Machine-learning estimates, not calculations

Q: What does ML-estimated r2SCAN+rVV10 give for BaHCl(001) [P4/nmm] covered by Hf$_{3}$AlN(001) [Cmcm] (remark: this method failed a lab check: work of separation)?
A: The work of separation is 0.6 J/m².

Task: estimate the ML-estimated r2SCAN+rVV10 result for Fm-3m Cu(111) on R-3m SnSb2Te4(0001) (remark: this method failed a lab check: work of separation).
Answer: work of separation 1.2 J/m²

Q: What does ML-estimated r2SCAN+rVV10 give for NiS(02-21) [R3m] covered by TiSi$_{2}$(010) [Fddd]?
A: The work of separation is 2.4 J/m².

Q: What does ML-estimated r2SCAN+rVV10 give for HoHg(100) [Pm-3m] covered by Cr$_{5}$B$_{3}$(001) [I4/mcm]?
A: The work of separation is 4.3 J/m².

Q: What does ML-estimated r2SCAN+rVV10 give for Fd-3m LaPt2(110) on F-43m ZnSe(110) (remark: this method failed a lab check: work of separation)?
A: The work of separation is 1.5 J/m².

Q: What does ML-estimated r2SCAN+rVV10 give for Fm-3m Ca(100) on Fd-3m MgCu2(100)?
A: The work of separation is 1.9 J/m².

Task: estimate the ML-estimated r2SCAN+rVV10 result for Pd$_{16}$S$_{7}$(110) [I-43m] covered by LaZn(110) [Pm-3m].
Answer: work of separation 3.4 J/m²

Q: What does ML-estimated r2SCAN+rVV10 give for Ca(111) in contact with molybdenum disilicide-structured MoSi$_{2}$(110) (remark: this method has passed no lab check, and failed one on pairs that react)?
A: The work of separation is 2 J/m².

Q: What does ML-estimated r2SCAN+rVV10 give for V$_{2}$GaC(0001) [P6$_{3}$/mmc] covered by TmAu(111) [Pm-3m]?
A: The work of separation is 3.1 J/m².

Q: What does ML-estimated r2SCAN+rVV10 give for Ba$_{2}$HfS$_{4}$(110) [I4/mmm] covered by Pd$_{7}$Se$_{4}$(010) [P2$_{1}$2$_{1}$2] (remark: this method failed a lab check: work of separation)?
A: The work of separation is 1.2 J/m².

Task: estimate the ML-estimated r2SCAN+rVV10 result for YRh$_{2}$(110) [Fd-3m] covered by MgAu(110) [Pm-3m].
Answer: work of separation 2.7 J/m²

Q: What does ML-estimated r2SCAN+rVV10 give for YOF(0001) [R-3m] covered by Zr$_{2}$Ni(110) [I4/mcm] (remark: this method failed a lab check: work of separation)?
A: The work of separation is 1 J/m².

Task: estimate the ML-estimated r2SCAN+rVV10 result for Ba$_{3}$As$_{2}$O$_{8}$(01-12) [R-3m] covered by Ta$_{2}$C(01-11) [P-3m1] (remark: this method failed a lab check: work of separation).
Answer: work of separation 1.2 J/m²

Q: What does ML-estimated r2SCAN+rVV10 give for BP(111)B [F-43m] covered by IrSi(010) [Pnma] (remark: this method failed a lab check: work of separation)?
A: The work of separation is 2.8 J/m².

Q: What does ML-estimated r2SCAN+rVV10 give for NbB(001) [Cmcm] covered by Au(110) [Fm-3m]?
A: The work of separation is 3.2 J/m².

Task: estimate the ML-estimated r2SCAN+rVV10 result for Im-3m Mo(110) on I-42d CuInTe2(110) (remark: this method failed a lab check: work of separation).
Answer: work of separation 2.2 J/m²

Task: estimate the ML-estimated r2SCAN+rVV10 result for HfSi$_{2}$(010) [Cmcm] covered by In(001) [I4/mmm].
Answer: work of separation 2.1 J/m²

Q: What does ML-estimated r2SCAN+rVV10 give for YbSi$_{2}$(11-21) [P6/mmm] covered by TiSe(10-10) [P6$_{3}$/mmc]?
A: The work of separation is 1.2 J/m².

Q: What does ML-estimated r2SCAN+rVV10 give for BaPd(010) [Cmcm] covered by FePt(001) [P4/mmm]?
A: The work of separation is 1.9 J/m².

Q: What does ML-estimated r2SCAN+rVV10 give for Ir(001) in contact with Hf-terminated orthorhombic perovskite-structured SrHfO$_{3}$(010) (remark: this method failed a lab check: a work of adhesion's change between two substrates)?
A: The work of separation is 1.8 J/m².

Q: What does ML-estimated r2SCAN+rVV10 give for PtGeSe(010) [Pca2$_{1}$] covered by RuO$_{2}$(100) [P4$_{2}$/mnm] (remark: this method failed a lab check: work of separation)?
A: The work of separation is 0.6 J/m².

Task: estimate the ML-estimated r2SCAN+rVV10 result for Zn(0001) in contact with SiO$_{2}$(111) (α-cristobalite type) (remark: this method failed a lab check: a work of adhesion's change between two substrates).
Answer: work of separation 0.3 J/m²

Task: estimate the ML-estimated r2SCAN+rVV10 result for PdTe$_{2}$(0001) [P-3m1] covered by Nb$_{3}$S$_{4}$(11-20) [P6$_{3}$/m].
Answer: work of separation 0.6 J/m²

Task: estimate the ML-estimated r2SCAN+rVV10 result for TaN(10-10) [P-6m2] covered by Cr$_{3}$C$_{2}$(100) [Pnma].
Answer: work of separation 3.7 J/m²